Estimates for ideal, clean interfaces

- Fd-3m LaMg2(100) on I4/mcm Mo2B(001): surrogate r²SCAN+rVV10 work of separation W_sep 2.8 J m-2
- orthorhombic Ru₂Si(010) grown on trigonal Hf₂N₂S(011̄1): surrogate r²SCAN+rVV10 (remark: this method failed a lab check: work of separation) work of separation W_sep 2 J m-2